Estimated by a model fitted to DFT

According to ML-predicted HSE, the Cl_i–C_O complex in monoclinic gallium sesquioxide (remark: shallow levels aren't counted) has a (+1/0) level's depth below the conduction band minimum of 1.06 eV.
According to ML-estimated HSE, the Mn_i–Mg_Si complex in beta-trisilicon tetranitride (remark: shallow levels aren't counted) has a (0/-1) level's depth below the conduction band minimum of 2.77 eV.
At the ML-predicted HSE level, Ca on Hf's site next to interstitial Cr in monoclinic HfO2 (space group P21/c) (remark: shallow levels aren't counted) shows a (+1/0) level's depth below the conduction band minimum of 2.97 eV.
At the ML-predicted HSE level, interstitial H next to interstitial Na in C (space group Fd-3m) (remark: shallow levels aren't counted) shows a (+2/+1) level's depth below the conduction band minimum of 4.9 eV.
According to ML-HSE, the Zn_Si–P_Si complex in sinoite (disilicon dinitride oxide) (remark: shallow levels aren't counted) has a (-1/-3) level's depth below the conduction band minimum of 0.71 eV.
According to estimated HSE, the F_i–Ta_Sn complex in cassiterite (tin(IV) oxide) (remark: shallow levels aren't counted) has a (+1/0) level's depth below the conduction band minimum of 2.21 eV.
According to surrogate HSE, the K_i–V_Zr complex in m-zirconium(IV) oxide (remark: shallow levels aren't counted) has a (-1/-3) level's depth below the conduction band minimum of 3.33 eV.
According to ML-predicted HSE, the C_i–Zn_Be complex in wurtzite beryllium monoxide (remark: shallow levels aren't counted) has a (+2/+1) level's depth below the conduction band minimum of 6.39 eV.